Learned estimates of DFT results for materials that may not exist (not simulated directly):

When NaMn(SO4)2 (space group P-3) (at 300 K) is calculated with ML-r2SCAN+U, the isotopically pure lattice thermal conductivity is 1.54 W/mK.
We ran ML-r2SCAN on the (310) surface of CeLa3N4 (space group Pm-3m, no. 221) and found that its E_vac − EF is 1.88 eV.
We ran ML-HSE06+D3 on Wadsley–Roth VNb9O25 and found that its formation energy from the elements is -2.79 eV per atom.
When Ge(111) covered by ScSe is calculated with ML-r2SCAN, the interfacial energy per unit area (γ_int) is 0.24 J m-2.